# Estimates from a network trained on simulations for materials that may not exist

ML-r²SCAN+rVV10 predicts that LiEu2Zn in P4/mmm, #123 has a bulk modulus of 24.3 GPa.
ML-r2SCAN predicts that Sr2Zn3Se5 in I4/mmm, #139 has an energy of formation of -1.27 eV/atom.
ML-r²SCAN+rVV10 predicts that Rb4YAc3S8 in R-3m has a mean electron mass of 0.62 m_e.
ML-r²SCAN+rVV10 gives amorphous Bi0.08Sb0.03Te0.83S0.06 (remark: a learned potential made the glass) a Young's modulus of 19.7 GPa.
ML-HSE06 predicts that CrUBr6 in C2/m, #12 has an estimated band gap of 2.35 eV.
ML-r²SCAN, with HSE06's ε∞ predicts that Ti3TlO6 in P1, #1 has a static permittivity of 26.3.
ML-r2SCAN gives CrRhAg2 in P4/mmm, #123 an estimated band gap of 0.00 eV.
ML-HSE06 gives Cs2Be2O2S in I4/mmm, #139 an energy of formation of -1.85 eV/atom.
ML-HSE06+D3 predicts that MgGeTe2 in R3m, #160 has an estimated band gap of 1.28 eV.
ML-r²SCAN+rVV10 gives ZnI2 in bilayer form (remark: this method failed a lab check) a work of separation of 0.189 J/m².
ML-r2SCAN predicts that the (101) surface of NaBaSb in Pnma has an ionization energy of 2.88 eV.
ML-r2SCAN predicts that La10MgSn7O30 in P3, #143 has a mean electron mass of 0.52 m_e.
ML-r2SCAN predicts that the Ga_Pd + Pd_Ga antisite pair in Er4PdGa12 in Im-3m, #229 (charge: 0) has an energy to exchange two nearby atoms of 1.31 eV.
ML-r²SCAN+U gives RbTi3O8 in C2/m, #12 (remark: without LO-TO splitting) a top optical phonon of 1133 cm-1.
ML-r²SCAN+rVV10 predicts that amorphous Nb0.57Hf0.43O2.285 (remark: a learned potential made the glass) has a formation energy of -3.20 eV/atom.
ML-HSE06+D3 gives Ca2In(OH)Se3 in R-3m an estimated band gap of 1.98 eV.
ML-r²SCAN+rVV10 predicts that amorphous Nb0.41Ti0.34La0.25O2.08 (remark: a learned potential made the glass) has a Young's modulus of 89 GPa.
ML-r²SCAN with hybrid band edges predicts that the a-La0.8Ba0.2O0.85As0.37/GaN heterojunction (remark: a learned potential made the glass; this method failed a lab check) has an electron barrier of 0.84 eV.
ML-r2SCAN gives the (20-21) surface of NiRu3 in P-6m2 a surface energy of 2.77 J/m2.
ML-HSE06 on a learned potential's paths predicts that vacancy-mediated Mg self-diffusion in Y16MgAl2HgS22 in Imm2, #44 (ion charge: 2, path: the easiest) has a migration barrier of 1.71 eV.
ML-r2SCAN gives Li4ZnW3O12 in R-3, #148 a mean electron mass of 4.7 m_e.
ML-HSE06 predicts that Mg2Mo3WO14 in R-3, #148 has an estimated band gap of 5.20 eV.
ML-HSE06 + SOC gives the GaSb0.5625As0.4375/In0.25Al0.5625Ga0.1875As0.4375Sb0.5625 heterojunction, strained to GaAs0.5P0.5 (001) (remark: this method failed a lab check) a hole barrier from the first layer into the second of 0.17 eV.
ML-r2SCAN gives LuHf on amorphous SiO2 (remark: a learned potential made the glass; this method failed a lab check) an effective work function of 3.33 eV.